Estimates, from a fitted model

For each compound: ML-estimated v_L [km/s]; ML-estimated enthalpy of formation [eV/atom]; ML-estimated melting temperature [K]; ML-estimated average volume per atom [Å³]
PrFe2P2 is 5.4 -1.0 1755 15.69
Ni₄Sb₇Ge₅ is 4.57 -0.19 883 20.6
Nd₃HoSe₆ is 4.04 -2.1 1852 25.8
Be₂Ge₂As₃P (C2) is 5.8 -0.24 1386 18.96
Be2Si3TeSeS6 is 4.67 -0.8 1154 22.1
Sr₄Yb₄Zn₃ZrO₁₅ (P6₃mc) is 5.6 -3.2 2092 13.49
Zr₃GaCN is 6.8 -1.2 2366 14.92
La₀.₈₅Ce₀.₁₅ is 2.55 -0.03 1055 37.1
Cs₅GeN₃ is 2.53 -0.25 747 29.7
Fe₁.₅Mn₁.₅Sn₀.₈₃Sb₀.₁₇ is 4.57 -0.06 1307 14.60
Sc₃Al₅O₁₂ is 9.6 -3.6 2241 9.92
Mg2.99Y0.01Sb1.64Bi0.36 is 3.74 -0.47 1221 26.4
GaNiIn is 4.45 -0.29 976 16.73
AgHgBiSe₃ is 2.66 -0.25 863 25.6
Ba₂Sr₃Mg₄Ga₂As₈ is 4.31 -1.0 1532 26.3
Ag₂S₀.₉₄Se₀.₀₆ is 3.05 -0.12 1037 19.26
NaFe0.92Co0.08As is 4.24 -0.40 1181 18.46
ZnTiNi₂P₂ is 6.3 -0.77 1399 12.99
Re0.25Fe0.75 (P63/mmc) is 5.6 0.03 1878 12.04
Zr2AlP is 6.6 -1.1 2269 18.63
K₅OsI₃Br₆ is 2.26 -1.4 686 36.1
Sr₄SiAs₄ is 4.16 -1.1 1637 28.8
Mo₂SnS₂Se is 4.07 -0.63 1256 20.3
ZnSiNi₂Sb₂ (F-43m) is 4.71 -0.30 1135 17.13
CoSbPt is 4.20 -0.31 1314 16.25
BeZnSn2As4 is 4.64 -0.23 1137 23.4
Ni10MnP3 is 5.8 -0.45 1357 11.26
Na₂Ce₃ZnSi₄ is 4.77 -0.60 1421 23.5
CMo is 8.7 -0.19 2913 10.25